Machine-learning estimates, not calculations

compound	space group	case	theory	remark	result
α-quartz SiO2	P3_221	pair made of a substitutional C impurity at the Si site and a Si antisite on the O site	ML-HSE06	shallow levels aren't counted	acceptor ionization energy (0/-) 5.8 eV
GaAs	-	pair made of an As antisite on the Ga site and an interstitial Cr atom	ML-predicted HSE06	-	binding energy of the complex (isolated defects minus complex) for As_Ga^{+} + Cr_i^{+} -> (As_Ga-Cr_i)^{2+} 0.32 eV
BN	F-43m	interstitial Cu next to interstitial H	ML-HSE06	-	binding energy of the complex (isolated defects minus complex) for Cu_i^{2+} + H_i^{+} -> (Cu_i-H_i)^{3+} -1.2 eV
AlN	-	pair made of a substitutional Sn impurity at the Al site and the N vacancy	estimated HSE06	-	binding energy of the complex (isolated defects minus complex) for Sn_Al^{-} + V_N^{2-} -> (Sn_Al-V_N)^{3-} 2.97 eV
zircon (ZrSiO4)	-	pair made of a substitutional Ga impurity at the Si site and a substitutional Mn impurity at the Si site	ML-estimated HSE06	shallow levels aren't counted	(2-/3-) CTL above the VBM 4.44 eV
zinc-blende AlAs	F-43m	Sc on Al's site next to interstitial As	surrogate HSE06	-	binding energy of the complex (isolated defects minus complex) for E_F at midgap 0.39 eV
monoclinic ZrO2	P21/c	Sb on Zr's site next to Y on Zr's site	ML-predicted HSE06	shallow levels aren't counted	(0/2-) CTL above the VBM 3.76 eV
rutile SnO2	-	pair made of a substitutional Zn impurity at the Sn site and a substitutional Zr impurity at the Sn site	ML-estimated HSE06	shallow levels aren't counted	(2+/+) CTL below the CBM 2.8 eV
diamond-cubic Ge	Fd-3m	P on Ge's site next to Pd on Ge's site	surrogate HSE06	shallow levels aren't counted	(+/0) CTL above the VBM 0.2 eV
baddeleyite-type HfO2	-	pair made of a substitutional Mn impurity at the Hf site and an interstitial H atom	ML-estimated HSE06	shallow levels aren't counted	(3-/4-) CTL above the VBM 5.33 eV
rhombohedral LaAlO3	R-3c	diffusion of interstitial Pd, q = +2	ML-estimated r2SCAN	-	migration barrier 2.59 eV
CuAu-I ordered InGaAs2	P-4m2	La on Ga's site next to interstitial H, an ordered alloy	ML-predicted HSE06	-	binding energy of the complex (isolated defects minus complex) for La_Ga^{0} + H_i^{+} -> (La_Ga-H_i)^{+} 0.27 eV